{"compound": "In2LiPTe2", "space_group": "I-4m2", "system": "temperature: 300", "method": "ML-r2SCAN+rVV10", "average lattice thermal conductivity κ_L at room temperature without isotope scattering (Boltzmann transport equation, r2SCAN) [W/(m·K)]": 8.0}
{"compound": "chalcopyrite magnesium germanium phosphide (101) covered by L21 Co2FeAl(110)", "method": "ML-r2SCAN+rVV10 with HSE06 band edges", "remark": "this method failed a lab check", "Schottky barrier to the conduction band [eV]": 1.05}
{"compound": "amorphous 92.5WO3–7.5Al2O3 (mol%)", "method": "ML-r2SCAN+rVV10", "remark": "a learned potential made the glass", "formation energy per atom [eV atom⁻¹]": -2.31}
{"compound": "Bi4In2O9", "space_group": "P2_1/c", "method": "ML-r²SCAN", "remark": "without LO-TO splitting", "ω_max(Γ) [1/cm]": 631}
{"compound": "Ga4O8Sn", "space_group": "C2/m", "system": "Ga-on-Sn antisite defect", "method": "ML-HSE06", "remark": "further charges may be stable", "acceptor ionization energy (-1/0) [eV]": 1.02}
{"compound": "ordered Cs0.25Rb0.75Cl", "space_group": "Cmmm", "method": "ML-r2SCAN+rVV10", "effective mass of a hole (m*_h) [m₀]": 3.3}
{"compound": "interface between gold(001) and titanium monoboride (101)", "method": "ML-r2SCAN+rVV10", "remark": "this method failed a lab check", "ideal work of separation [J/m^2]": 3.14}
{"compound": "C16H16O6", "space_group": "Cmmm", "method": "ML-r2SCAN+rVV10", "heat of formation [eV atom⁻¹]": -0.30}
{"compound": "SmBiAl2Mo2O12", "space_group": "Pc", "system": "at 300 K", "method": "ML-r2SCAN+U", "lattice thermal conductivity without isotope scattering [W/(m·K)]": 2.97}
{"compound": "Bi2ScSe3 (0001)", "space_group": "P-3m1", "method": "ML-r²SCAN", "E_ads of CO (r2SCAN) [eV]": -0.13}
{"compound": "Ag2Cu2Nb2O9Zr (010)", "space_group": "Imm2", "method": "ML-r2SCAN+rVV10", "surface energy γ [J/m^2]": 0.96}
{"compound": "Cd2GeS4", "space_group": "Fddd", "method": "ML-r²SCAN", "remark": "without LO-TO splitting", "ω_max(Γ) [1/cm]": 401}
{"compound": "PdZr/hafnium silicate interface", "method": "ML-r²SCAN", "remark": "a learned potential made the glass; this method failed a lab check", "effective work function [eV]": 4.01}
{"compound": "Ce2MgO2Se2", "space_group": "C2/m", "method": "ML-r²SCAN", "electron band mass [m₀]": 1.87}
{"compound": "K4Hf2(O2)F10", "space_group": "C2/m", "method": "ML-HSE06", "predicted bandgap [eV]": 6.23}
{"compound": "amorphous 46Y2O3–30.7ZrO2–23.4HfO2 (mol%)", "method": "ML-r2SCAN+rVV10", "remark": "a learned potential made the glass", "formation energy per atom [eV atom⁻¹]": -3.77}